Approximate values from a learned model for real and hypothetical materials

When amorphous Si70Ta23Al7 oxynitride with 58% N is calculated with ML-r²SCAN+rVV10 (remark: a learned potential made the glass), the material density is 4.59 g/cc.

When amorphous N55Al45 oxide is calculated with ML-r²SCAN+rVV10 (remark: a learned potential made the glass), the material density is 3.18 g/cc.

We ran ML-r2SCAN on glassy Sc$_{59}$Si$_{41}$ (remark: a learned potential made the glass) and found that its material density is 3.21 g/cc.

When glassy WO$_3$-PbO (molar ratio 62:38) is calculated with ML-r²SCAN+rVV10 (remark: a learned potential made the glass), the material density is 7.10 g/cc.

We ran ML-r²SCAN+rVV10 on glassy Se$_{49}$Ga$_{21}$Sb$_{19}$Si$_{11}$ (remark: a learned potential made the glass) and found that its material density is 4.69 g/cc.

When amorphous Ta31Sb17S52 is calculated with ML-r²SCAN+rVV10 (remark: a learned potential made the glass), the material density is 7.26 g/cc.

We ran ML-r²SCAN+rVV10 on glassy Al$_2$O$_3$-GeO$_2$-Ta$_2$O$_5$ (molar ratio 27.4:51.9:20.7) (remark: a learned potential made the glass) and found that its material density is 4.98 g/cc.

When glassy SiO$_2$-La$_2$O$_3$-CaO (molar ratio 60:17.6:22.4) is calculated with ML-r²SCAN+rVV10 (remark: a learned potential made the glass), the material density is 3.97 g/cc.